# Predictions of a model fitted to DFT for real and hypothetical materials (not simulated directly)

ML-r2SCAN with HSE06's shift gives melt-quenched amorphous Al27.7Si14.3O33.6N24.4 (remark: a learned potential made the glass; this method failed a lab check) an estimated Tauc gap of 4.91 eV.
ML-r2SCAN with HSE06's shift gives melt-quenched amorphous Zr14.1Mg11.6Ta6.5Si4O63.9 (remark: a learned potential made the glass; this method failed a lab check) an estimated Tauc gap of 5.17 eV.
ML-r2SCAN with HSE06's shift gives melt-quenched amorphous Ta26Ba4.6O69.5 (remark: a learned potential made the glass; this method failed a lab check) an estimated Tauc gap of 4.72 eV.
ML-r2SCAN with HSE06's shift gives melt-quenched amorphous Zr23.7Hf7.9Al4.3O53.2N10.9 (remark: a learned potential made the glass; this method failed a lab check) an estimated Tauc gap of 3.85 eV.
ML-r2SCAN with HSE06's shift gives melt-quenched amorphous Nb23.8Al6.7O69.5 (remark: a learned potential made the glass; this method failed a lab check) an estimated Tauc gap of 4.24 eV.
ML-r2SCAN with HSE06's shift gives melt-quenched amorphous Si15Te11.1B8.7O65.2 (remark: a learned potential made the glass; this method failed a lab check) an estimated Tauc gap of 4.08 eV.
ML-r2SCAN with HSE06's shift gives melt-quenched amorphous Ge27.3Ti6O66.7 (remark: a learned potential made the glass; this method failed a lab check) an estimated Tauc gap of 4.94 eV.
ML-r2SCAN with HSE06's shift gives amorphous In64Se36 (remark: a learned potential made the glass; this method failed a lab check) an estimated Tauc gap of 0.46 eV.
ML-r2SCAN with HSE06's shift gives melt-quenched amorphous GeAsSbTe (atomic ratio Ge:As:Sb:Te = 8:4:35:53) (remark: a learned potential made the glass; this method failed a lab check) an estimated Tauc gap of 0.60 eV.
ML-r2SCAN with HSE06's shift predicts that amorphous Te63Ta21Si16 oxide (remark: a learned potential made the glass; this method failed a lab check) has an estimated Tauc gap of 3.79 eV.
ML-r2SCAN with HSE06's shift predicts that amorphous Si39B38Y23 oxynitride with 25% N (remark: a learned potential made the glass; this method failed a lab check) has an estimated Tauc gap of 5.14 eV.
ML-r2SCAN with HSE06's shift gives melt-quenched amorphous La20.3Ta14.1O65.6 (remark: a learned potential made the glass; this method failed a lab check) an estimated Tauc gap of 5.14 eV.
ML-r2SCAN with HSE06's shift predicts that melt-quenched amorphous Ti19.2Bi17O63.8 (remark: a learned potential made the glass; this method failed a lab check) has an estimated Tauc gap of 3.61 eV.
ML-r2SCAN with HSE06's shift gives melt-quenched amorphous Al36.7Zr2.8O60.6 (remark: a learned potential made the glass; this method failed a lab check) an estimated Tauc gap of 5.70 eV.
ML-r2SCAN with HSE06's shift gives melt-quenched amorphous AsSbTe (atomic ratio As:Sb:Te = 23:6:71) (remark: a learned potential made the glass; this method failed a lab check) an estimated Tauc gap of 0.57 eV.
ML-r2SCAN with HSE06's shift predicts that amorphous Sr43Sb14Se29Te14 (remark: a learned potential made the glass; this method failed a lab check) has an estimated Tauc gap of 1.73 eV.
ML-r2SCAN with HSE06's shift gives melt-quenched amorphous Mg28.8La16.9O54.2 (remark: a learned potential made the glass; this method failed a lab check) an estimated Tauc gap of 4.97 eV.
ML-r2SCAN with HSE06's shift gives amorphous Al84Ba16 oxynitride with 16% N (remark: a learned potential made the glass; this method failed a lab check) an estimated Tauc gap of 4.77 eV.
ML-r2SCAN with HSE06's shift predicts that amorphous Hf60Si18Al13Ti9 oxide (remark: a learned potential made the glass; this method failed a lab check) has an estimated Tauc gap of 4.43 eV.
ML-r2SCAN with HSE06's shift gives melt-quenched amorphous ZrTeSe (atomic ratio Zr:Te:Se = 8:66:26) (remark: a learned potential made the glass; this method failed a lab check) an estimated Tauc gap of 0.66 eV.
ML-r2SCAN with HSE06's shift predicts that amorphous Ta41Al31Hf28 oxide (remark: a learned potential made the glass; this method failed a lab check) has an estimated Tauc gap of 4.91 eV.
ML-r2SCAN with HSE06's shift gives melt-quenched amorphous Al19Te17.5O63.5 (remark: a learned potential made the glass; this method failed a lab check) an estimated Tauc gap of 3.92 eV.
ML-r2SCAN with HSE06's shift predicts that melt-quenched amorphous AsSbPTe (atomic ratio As:Sb:P:Te = 9:70:7:14) (remark: a learned potential made the glass; this method failed a lab check) has an estimated Tauc gap of 0.27 eV.
ML-r2SCAN with HSE06's shift predicts that amorphous Ge29S40Se31 (remark: a learned potential made the glass; this method failed a lab check) has an estimated Tauc gap of 2.00 eV.
ML-r2SCAN with HSE06's shift predicts that amorphous Ti81Mg19 oxide (remark: a learned potential made the glass; this method failed a lab check) has an estimated Tauc gap of 4.10 eV.
ML-r2SCAN with HSE06's shift gives melt-quenched amorphous Al17.8Y14.7Hf6.2O61.2 (remark: a learned potential made the glass; this method failed a lab check) an estimated Tauc gap of 5.76 eV.
ML-r2SCAN with HSE06's shift predicts that amorphous Si37La24B24Cu15 oxide (remark: a learned potential made the glass; this method failed a lab check) has an estimated Tauc gap of 4.99 eV.
ML-r2SCAN with HSE06's shift predicts that melt-quenched amorphous In34.8Ti4.3O60.9 (remark: a learned potential made the glass; this method failed a lab check) has an estimated Tauc gap of 2.44 eV.
ML-r2SCAN with HSE06's shift gives melt-quenched amorphous GaSnSb (atomic ratio Ga:Sn:Sb = 23:13:64) (remark: a learned potential made the glass; this method failed a lab check) an estimated Tauc gap of 0.27 eV.
ML-r2SCAN with HSE06's shift predicts that melt-quenched amorphous SnTaAgSe (atomic ratio Sn:Ta:Ag:Se = 14:13:9:64) (remark: a learned potential made the glass; this method failed a lab check) has an estimated Tauc gap of 1.22 eV.
ML-r2SCAN with HSE06's shift gives amorphous Ge47Si21Se20S12 (remark: a learned potential made the glass; this method failed a lab check) an estimated Tauc gap of 0.85 eV.
ML-r2SCAN with HSE06's shift predicts that melt-quenched amorphous TiSe (atomic ratio Ti:Se = 23:77) (remark: a learned potential made the glass; this method failed a lab check) has an estimated Tauc gap of 1.49 eV.